Estimates, from a fitted model

Columns: ML-estimated stiffness coefficient C11 [GPa]; ML-estimated T_m [K]; ML-estimated Debye temperature θ_D [K]; ML-estimated thermal conductivity κ [W/(m K)]
Al4RuSi2Sm2 is 175 1600 390 17.4
Nb0.2Zr0.8 is 127 1800 190 13.4
Ta0.2Fe0.8 is 253 1800 380 15.9
Br3ClCsHo is 34.5 1000 130 0.54
O13Ta4Zn3 is 250 1700 420 2.39
Br9NaTc2 is 22.9 580 130 0.69
IrPt3 is 376 2000 270 53
LiScF4 (lithium scandium tetrafluoride) is 131 1100 490 5.3
Be0.8Co1.58Ni4.74W0.88 is 334 1500 450 26.7
Bi0.75Sb0.25 is 72 610 130 7.8
Ga1.7Rh0.3O3 is 275 1800 540 5.3
cubic KZn0.4Cd0.6F3 [Pm-3m, No. 221] is 119 1200 350 3.42
Na0.97La0.03 is 8.8 380 150 86
CsSrCl3 (cesium strontium chloride) is 46.8 1100 190 1.05
ordered Cd0.5Zn0.5 is 128 590 250 96
Ba4Ge23 is 94 900 260 4.83
Hf3Mo2S14Zr is 75 1300 230 2.48
Ge0.954Sb0.046 is 109 850 330 9.4
BCu2Gd is 181 1400 300 18.0
ordered Zn0.5Hg0.5O is 131 1200 210 4.12
K2PdBr6 (potassium hexabromopalladate(IV)) is 22.2 690 140 0.78
Al24Ho5 is 137 1300 400 31.1
Na1.9K0.1SO4 is 72 1100 440 1.90
Pb0.3Sb0.7Nb0.5Co0.5O3 [P4mm] is 156 1200 330 1.20
CrNbS4 is 155 1400 310 5.1
cubic Pr0.9Sm0.1Fe4Sb12 [Im-3, No. 204] is 171 1200 300 1.53
ZnOBi0.044P0.036 is 182 1800 390 6.4
Cs2SeBr6 is 19.3 900 130 0.498
Fe0.45Ni0.55 is 234 1600 420 106
Hf0.5Y0.5O1.909 is 322 2600 510 2.18
rhombohedral Er0.08Y0.92Ge2 [R-3m, No. 166] is 133 1400 300 11.1
MnNi2Sr is 118 1200 240 20.0